ML-r²SCAN with HSE06 band edges predicts that a Sn4As3/AlGaAs2(001) Schottky junction (remark: this method failed a lab check) has a Schottky barrier Φ_n of 0.94 eV. ML-DFT (r2SCAN) gives melt-quenched amorphous silicon potassium aluminum oxide (Si0.86K0.11Al0.03O1.82) (remark: a learned potential made the glass) a zero-frequency dielectric constant of 4.57. ML-DFT (r2SCAN) predicts that a TiNi/Si(100) Schottky junction, with Se segregation has an interface energy of -0.03 J/m^2. ML-DFT (PBEsol) gives monoclinic Fe2Hf7Si2 (space group P21/c) a ρ(300 K) of 147 uOhm cm. ML-r²SCAN+rVV10 predicts that tetragonal SrCdP2 (space group P-4m2) has a formation energy per atom of -0.71 eV/atom. ML-hybrid DFT (HSE06) gives a Co_Sr center in triclinic Sr4BiZrV6O22 (space group P1) (remark: further charges may be stable) a (+1/0) CTL above the VBM of 0.45 eV. ML-r²SCANh gives orthorhombic NaLi7Pu8Hg8O40 (space group I222) a static relative permittivity of 14.2. ML-hybrid DFT (HSE06) gives FrAlSe2 (space group C2/c) an ε_inf of 3.91. ML-r²SCAN+rVV10 gives Pm-3m YPd3(110) on Im-3m W(110) (remark: this method failed a lab check) an ideal work of separation (W_sep) of 4.28 J/m^2. ML-HSEsol predicts that orthorhombic Ag2CdGeS4 (space group Pmn21) (remark: without LO-TO splitting) has a highest-frequency Γ mode without LO–TO splitting of 401 cm⁻¹. ML-DFT (r2SCAN) predicts that a PtGe/Ge(100) Schottky junction has an interface energy of 0.75 J/m^2. ML-DFT (r2SCAN) gives a crystalline GaIr gate on a-Al2O3, with 2 interfacial O atoms per nm² (remark: a learned potential made the glass) an unrelaxed W_ad of 1.99 J/m^2. ML-r²SCAN+rVV10 predicts that the ML Bi2Se3/CuZn(110) interface has a work per unit area to rigidly separate the interface of 1.03 J/m^2. ML-HSE06 + SOC gives the junction between Si0.75Ge0.15625Sn0.09375 and Si1−xGex (x = 0.3125), strained to Si (001) (remark: this method failed a lab check) an E_c(Si0.6875Ge0.3125) - E_c(Si0.75Ge0.15625Sn0.09375) of 0.08 eV. ML-DFT (r2SCAN) gives orthorhombic Ta3Pt (space group Immm) a direction-averaged coefficient of linear thermal expansion (CLTE) at 300 K of 6.5 ppm/°C. ML-DFT (r2SCAN) gives tetragonal HfGeO4 (space group I41/amd) (remark: without LO-TO splitting) a highest-frequency Γ mode without LO–TO splitting of 897 cm⁻¹. ML-r²SCAN+U predicts that monoclinic Sr3CoIrO6 (space group C2/c) (remark: without LO-TO splitting) has a highest-frequency Γ mode without LO–TO splitting of 652 cm⁻¹. ML-r²SCAN+rVV10 gives the (001) surface of Au2Cd3 (space group Cmcm) a surface energy σ of 0.93 J/m^2. an ML model of a dielectric-dependent hybrid + SOC gives the junction between SrSnO3 and Ba0.5Sr0.5Zr0.25Hf0.75O3, strained to BiGa0.75In0.25O3 (001) (remark: this method failed a lab check) an E_c(Ba0.5Sr0.5Zr0.25Hf0.75O3) - E_c(SrSnO3) of 1.48 eV. ML-hybrid DFT (HSE06) predicts that tetragonal Y2Ti2O5Se2 (space group I4/mmm) has an ε_inf of 5.99. ML-r²SCANh predicts that trigonal La2Y3Mg3AuO9 (space group P321) has a formation energy per atom of -3.15 eV/atom. ML-r²SCAN+rVV10 predicts that the (100) surface of monoclinic Ba2CaSb2 (space group P21/c) (from the bulk band edges) has an ionization potential (IP) of 3.70 eV. ML-DFT (r2SCAN) gives hexagonal LaMn4BiO17 (space group P63/mmc) a static relative permittivity of 13.1. ML-DFT (r2SCAN) predicts that the (104) surface of SmZrCo6 (space group P4/mmm) has a DFT-r2SCAN OH adsorption energy of -1.83 eV.